compound & space group & theory & bulk elastic modulus [GPa] \\
\hline
NiTiS2 & P42/m & ML-PBEsol & 86 \\
LiMg$_{2}$ScSe$_{4}$ & P4/mmm, #123 & ML-r2SCAN & 64 \\
Hf3Zr2N4 & C2/m & ML-r2SCAN & 227 \\
MnFe7Tc24 & C2 & ML-r2SCAN & 269 \\
Ca$_{2}$PdAs$_{2}$ & C2/m, #12 & ML-r2SCAN & 64 \\
La3MgC & Pm-3m & ML-r2SCAN & 47.3 \\
Tl2LaNpS4 & P2/m & ML-r²SCAN+rVV10 & 45.7 \\
Ni$_{15}$InAlSi$_{7}$O$_{32}$ & Cm, #8 & ML-r²SCAN+U & 198 \\
Ag2AuGeS4 & I-42m & ML-r2SCAN & 66 \\
K$_{2}$HgO$_{2}$ & I4/mmm, #139 & ML-r2SCAN & 32.4 \\
Na3ScS4 & I-42m & ML-r2SCAN & 29.5 \\
BaCaYKTe$_{4}$ & C2/m, #12 & ML-r2SCAN & 33.1 \\
VCuNiAsO$_{7}$ & Pm, #6 & ML-r²SCAN+U & 138 \\
SrCaAl$_{2}$Nb$_{2}$O$_{10}$ & Pc, #7 & ML-r2SCAN & 158 \\
Ba2LiWB6Y6 & P312 & ML-r2SCAN & 42.9 \\
Al2Ga2NiW & I-4 & ML-r2SCAN & 141 \\